Neural-network predictions for possibly hypothetical materials.

[ML-r²SCAN] hexagonal Co2Ga4Zr3 (P-6, no. 174): shear modulus G = 74 GPa
[ML-r²SCAN] triclinic Lu12Mn19O48 (P-1, no. 2): shear modulus G = 78 GPa
[ML-r²SCAN] Y3ZnGa12 (R-3): shear modulus G = 30.2 GPa
[ML-r²SCAN] CsMg9Zn2Cd2As9 (P-1): shear modulus G = 24.4 GPa
[ML-r²SCAN] tetragonal Au2Ge2NV4 (I-4, no. 82): shear modulus G = 54 GPa
[ML-r²SCAN+rVV10] Rb2TlSbCl6 (P21/c): shear modulus G = 6.6 GPa
[ML-r²SCAN] hexagonal CuErSb2 (P-6m2, no. 187): shear modulus G = 27.9 GPa
[ML-PBEsol] Ca2YSbO6 (R-3): shear modulus G = 70 GPa